Surrogate-model predictions

formula	functional	remark	work per unit area to separate the interface into two free surfaces [J/m2]
Cmcm CaTi2O4(001) on I4/m Zr5Te4(110)	estimated r2SCAN+rVV10	-	0.91
I41/amd Mo2N(001) on Pm-3m RbAu(110)	estimated r2SCAN+rVV10	this method failed a lab check: work of separation	1.22